NdNb₃B₂O₁₂ (space group Pnma, #62); ML-r²SCAN shifted to the HSE06 gap; direct-transition absorption onset at α = 1 × 10⁴ cm⁻¹ 4.54 eV
Ba6AuSn5 (space group C2/m); ML-r²SCAN+rVV10; Debye temperature θD 169 K
La₈NbIr₃Au₄ (space group R-3m, #166); ML-r2SCAN meta-GGA; spectral width of the indefinite-permittivity range 0.000 eV
La₃CrO₇ (space group C222₁, #20); ML-r2SCAN meta-GGA; Js 0.105 T
CaPt₂ (space group P6₃/mmc, #194); ML-r2SCAN meta-GGA; interband contribution to ε2 at 0.75 eV 46.2
Zn₂InPN₄ (space group I-4, #82); ML-r2SCAN meta-GGA; highest transverse thin-film piezoelectric coefficient e31,f 0.70 C/m²
C₂₈H₂₄N₂Te₂ (space group P-1, #2); ML-r²SCAN+rVV10; stiffness coefficient c11 19 GPa
GdZnAs (space group F-43m); ML-r2SCAN meta-GGA; estimated minimum vertical gap between the valence and conduction bands 0.58 eV
Li₃LuN₂(110) surface (space group Ia-3, #206); ML-r2SCAN meta-GGA; occupied surface-state energy referenced to the valence band top 0.241 eV
SrTi8Ga4PtRh2 (space group R-3m); ML-r2SCAN meta-GGA; reflectivity for light of wavelength 450 nm 48.8 %
YTlOS₂ (space group P4/nmm, #129); ML-r²SCAN + SOC; k-linear spin-splitting coefficient of the valence band 0.0000 eV Å
Cs4CoPdO6 (space group Amm2); ML-r²SCAN+U; maximum local magnetic moment 2.76 μB